ML estimates (not first-principles results).

With ML-r²SCAN+rVV10, we obtain for triclinic C11H12Br2N2Pt (space group P-1) an estimated E_gap of 2.41 eV.

With ML-RPBE, we obtain for a hexagonal Fe2Nb(10-12) slab (space group P6222) an energy of oxygen adsorption with the revised Perdew–Burke–Ernzerhof (RPBE) functional of -1.94 eV.

Calculations on a hexagonal WZr24Ca3N28(21-31) slab (space group P-62m) with ML-DFT-PBEsol yield a work function φ of 2.94 eV.

Calculations on the ZnS(110)/InBi interface with ML-r²SCAN with HSE06 band edges (remark: this method failed a lab check) yield an electron injection barrier of 1.52 eV.

With ML-r²SCAN+rVV10, we obtain for an orthorhombic PbBr2(100)/hexagonal AlN(10-10) junction (remark: this method failed a lab check) a W_sep of 0.92 J m-2.

Calculations on Li dissolved in Ag at 600 K with ML-DFT (r2SCAN) yield a grain boundary segregation free energy of -0.09 eV.

Calculations on the (101) surface of Li3Ho4F15 (space group Pmma) with ML-DFT (r2SCAN) (remark: 4f levels left out) yield an ionization potential (IP) of 8.51 eV.

Calculations on a cubic SiC(210) slab (space group Pa-3) (from the bulk band edges) with ML-DFT (r2SCAN) yield an ionization potential (IP) of 5.59 eV.